Properties predicted by machine learning for real and hypothetical materials (not first-principles results).

We ran ML-r²SCAN on Cs1 Ga1 Li1 Mg2 Rh1 S6 [I-42m, no. 121] and found that its m*_DOS,h is 5.9 m_e. When O6 Tm3 Y1 [R-3, no. 148] is calculated with ML-r²SCAN, the m*_DOS,h is 10.0 m_e. When C9H20Br5N [I-4, no. 82] is calculated with ML-r²SCAN+rVV10, the m*_DOS,h is 10.5 m_e. We ran ML-r²SCAN+rVV10 on Ca2 Cl1 Cs1 Pb1 S4 [P21, no. 4] and found that its m*_DOS,h is 3.48 m_e. We ran ML-r²SCAN+rVV10 on Al2 Cl8 K1 Rb1 [R-3, no. 148] and found that its m*_DOS,h is 16.5 m_e. We ran ML-r²SCAN+rVV10 on Cl1 La1 Se1 [C2/c, no. 15] and found that its m*_DOS,h is 2.20 m_e. We ran ML-r²SCAN+rVV10 on Bi1 Pt4 S6 Te4 Tl7 [P2, no. 3] and found that its m*_DOS,h is 1.08 m_e. We ran ML-r²SCAN+rVV10 on C12H9BrCl3NO [P-1, no. 2] and found that its m*_DOS,h is 8.0 m_e.